Every entry in this file is a machine-learned estimate of what the listed functional would return, not a calculated or measured result. Some random noise has been added.

We consider an overlayer of TiN(001) on B-ended CuAl2-type Ta2B(001) with 1/3 ML of B at the buried interface (remark: not checked against measurements), for which the ML-r2SCAN relaxed separation energy per unit area is 1.8 J/m2.
Method: ML-HSE06; property: association energy (energy released on pairing, with all species neutral); structure: the nearest-neighbour pair of the La_Si substitutional defect and Re at a site normally held by Si in SiGe; value: 1.0 eV.
When Ru(0001) on C54-type TiSi2(010) with a sheet density of 7.4e14 Cl atoms per cm² where the two meet (remark: not checked against measurements) is treated with ML-r2SCAN, the work of adhesion (energy per area to part the interface into relaxed surfaces, leaving the impurity where the energy is lower) is about 0.8 J/m².
ML-HSE06 | vanadium occupying one Ge site with vanadium occupying one Ge site as its nearest neighbour in Ge | neutral complex binding energy | 1.2 eV
Estimated segregation energy per dopant atom for the Nb interstitial sitting between the TaAl3 film and the Si(001) surface (remark: an idealized interface) (ML-r2SCAN): about -2.0 eV.
For the binding energy (drop in energy from two distant neutral defects to one neutral pair) for Pd on a host lattice site paired with the Te-on-Ge substitution at nearest-neighbour distance in Ge (Fd-3m), the ML-HSE06 value is about 1.9 eV.
Next is a pair of adjacent defects in SiGe (F-43m) comprising Pd substituting for Ge and the Ni interstitial, where ML-HSE06 puts the pair stabilization energy (energy saved by combining two neutral defects into a neutral complex) at 1.37 eV.
The ML-r2SCAN+rVV10 number for the work of separation (relaxed, with the impurity staying on whichever surface gives the lower energy) of CuAu(101) on rutile-type ZnF2(110) with 0.70 ML of B trapped beneath the film (remark: this method failed a lab check: a work of adhesion's change between two substrates) is 0.4 J/m2.
For a layer of Rh(001) on a substrate of quartz-type SiO2(0001) with S impurities at 1.3e15 cm⁻² sandwiched between them (remark: this method failed a lab check: a work of adhesion's change between two substrates), the relaxed interfacial work of separation at the ML-r2SCAN+rVV10 level of theory is 0.2 J/m2.
The ML-r2SCAN data give the relaxed separation work (lower of the values for leaving the impurity on the film or on the substrate) for the Au(111)/rutile-type IrO2(110) interface after the addition of S at 1/3 monolayer coverage (remark: not checked against measurements) as 0.4 J/m².
The table lists the ML-HSE06 incremental binding energy (separate cluster and interstitial minus the combined complex, all neutral) for an extra Cr atom between lattice sites held at a complex of one vacancy and two Zn on adjoining lattice sites in Si (Fd-3m) as 1.9 eV.
Note on the interface between Sb(0001) and MnP-type NiSi(011) containing 11.1 atoms of S per square nanometre (remark: this method has passed no lab check, and failed one on pairs that react): relaxed separation energy per unit area with ML-r2SCAN+rVV10 is 0.4 J/m2.
The entry for the 1NN complex of Sn occupying one Al site with a single Al interstitial in zinc-blende AlAs records the ML-HSE06 neutral binding energy (referenced to the two isolated neutral defects, positive if pairing is favoured) as 0.5 eV.
The neutral-pair binding energy (positive when the pair is more stable than its separate neutral parts) that ML-HSE06 assigns to a defect pair in bulk hexagonal BN with O at a site normally held by N next to the Mo_B substitutional defect is about 1.9 eV.
